Estimates, from a fitted model

ML-estimated elastic constant C12 [GPa]:
BaGdInCu5Rh is 62
P4/nmm GeAsF is 18.1
CsYS2 is 24.6
P-6m2 Zr0.7Si0.3C is 126
Ge0.03Si0.97C is 117
disodium tetrachloromercurate (Na2HgCl4) (P4/ncc) is 15.8
Fm-3m Pt0.9In0.1 is 204
Fe0.29Ni0.71 is 147
Ti0.26V0.74 is 112
Fe0.94Pd0.06 is 134
Hg2GeBr4 is 10.5
CsPrO2 is 53
Zn8Co5 is 99
Fe0.05Ni0.95 is 150
Sb0.8As0.2 is 27.1
HfFe12 is 80
Mg3Al2Ge3O12 is 112
R-3 SrZnC2O6 is 79
Ta0.15W0.85 is 199
Al4Co2Ge2Fe is 83
Cr0.3V0.7 is 140
Rh0.9977Au0.0023 is 193
Rb2AgBiBr6 is 18.4
Mn3Al2Si2Ge3O16 is 91